Surrogate-model predictions

When Fd-3m YRh2(111) on Im-3m Mo(110) is calculated with ML-estimated r²SCAN+rVV10, the work per unit area to separate the interface into two free surfaces is 3.78 J m-2.
When Pm-3m ScPt3(111) on Pm-3m ScPd3(111) is calculated with ML-estimated r²SCAN+rVV10, the work per unit area to separate the interface into two free surfaces is 4.23 J m-2.
We ran ML-estimated r²SCAN+rVV10 on the hexagonal Cr2AlC(0001)/NaTl-type LiGa(111) interface and found that its work per unit area to separate the interface into two free surfaces is 2.85 J m-2.
When the B2 VTc(100)/orthorhombic ZrSi(111) interface is calculated with ML-estimated r²SCAN+rVV10, the work per unit area to separate the interface into two free surfaces is 4.27 J m-2.
When the CsCl-type SmRh(111)/tetragonal NaMgAs(101) interface is calculated with ML-estimated r²SCAN+rVV10 (remark: this method failed a lab check: work of separation), the work per unit area to separate the interface into two free surfaces is 1.46 J m-2.
We ran ML-estimated r²SCAN+rVV10 on Immm RbO(011) on Fm-3m ZrO2(110) and found that its work per unit area to separate the interface into two free surfaces is 0.49 J m-2.
We ran ML-estimated r²SCAN+rVV10 on the hexagonal MnSb(10-10)/tetragonal BaMoO4(001) interface (remark: this method failed a lab check: work of separation) and found that its work per unit area to separate the interface into two free surfaces is 0.36 J m-2.
When the tetragonal Rb2HgO2(001)/tetragonal BaZrN2(001) interface is calculated with ML-estimated r²SCAN+rVV10, the work per unit area to separate the interface into two free surfaces is 1.13 J m-2.